Machine-learning estimates, not calculations

Calculations on Cu_i-Nb_Hf in HfO2 (Pca21, #29) with estimated HSE (remark: shallow levels aren't counted) yield a (2−/0) level's depth below the conduction band minimum of 1 eV.